Estimated by a model fitted to DFT

m-ZrO2, S_O–Te_O / surrogate hybrid DFT (HSE06) / binding energy (S_O^× + Te_O^× ⇌ (S_O-Te_O)^×, energy cost of separating the pair) 0.61 eV
AlN (P63mc), Hf migration by the interstitial mechanism, wurtzite, charge 0 / estimated DFT (r2SCAN) / migration barrier 1.69 eV